Approximate values: calculated results with some random noise added.

The approximate HSE06 hybrid DFT number for the solute segregation energy ΔE_seg referenced to a bulk-like site in Ge of Ge on (111) Si with Pb substitution for either Ge or Si at the interface (at a coverage of 1.95 × 10¹⁴ atoms cm⁻²) is -0.14 eV.
For the Sc-for-Al or Sc-for-Ga substitution at the heterointerface of AlAs on (001)-oriented GaAs (at a coverage of 0.78 × 10¹⁴ atoms cm⁻²), the interface segregation energy with respect to a bulk-like site in GaAs at the approximate r2SCAN meta-GGA level of theory is about -0.07 eV.
The interface segregation energy with respect to a bulk-like site in In₀.₂₅Ga₀.₇₅N for sulfur substituted for nitrogen at the interface of In₀.₂₅Ga₀.₇₅N grown on GaN(0001) (at a coverage of 2.85 × 10¹⁴ atoms cm⁻²), according to approximate r2SCAN meta-GGA, is -0.15 eV.
Using approximate HSE06 hybrid DFT, we find that the interface segregation energy with respect to a bulk-like site in In₀.₂₅Ga₀.₇₅As for the Ge-for-Ga or Ge-for-In substitution at the heterointerface of In₀.₂₅Ga₀.₇₅As on (001)-oriented GaAs (at a coverage of 1.56 × 10¹⁴ atoms cm⁻²) is -0.01 eV.
The approximate r2SCAN meta-GGA prediction for the interface segregation energy with respect to a bulk-like site in AlAs of phosphorus substituted for arsenic at the interface of AlAs grown on GaAs(001) (at a coverage of 1.56 × 10¹⁴ atoms cm⁻²) is 0.00 eV.
For a system consisting of Na_i at the Si₀.₅Ge₀.₅/Si(111) heterointerface (at a coverage of 1.95 × 10¹⁴ atoms cm⁻²) (remark: the alloy is an ordered stand-in), the approximate r2SCAN meta-GGA interface segregation energy with respect to a bulk-like site in Si₀.₅Ge₀.₅ is 0.01 eV.
Approximate r2SCAN meta-GGA puts the interface segregation energy with respect to a bulk-like site in AlN for sulfur substituted for nitrogen at the interface of AlN grown on GaN(0001) (at a coverage of 2.85 × 10¹⁴ atoms cm⁻²) at -0.67 eV.
The solute segregation energy ΔE_seg referenced to a bulk-like site in Si that approximate r2SCAN meta-GGA assigns to Pb in place of Ge or Si at the interface of Si0.75Ge0.25 on Si(110) (1.19×10¹⁴ per cm²) (remark: the alloy is an ordered stand-in) is 0.0 eV.
With exchange and correlation described by approximate HSE06 hybrid DFT, the interface segregation energy with respect to a bulk-like site in GaAs for the Sc-for-Ga or Sc-for-In substitution at the heterointerface of In₀.₅Ga₀.₅P on (001)-oriented GaAs (at a coverage of 1.56 × 10¹⁴ atoms cm⁻²) is about -0.4 eV.
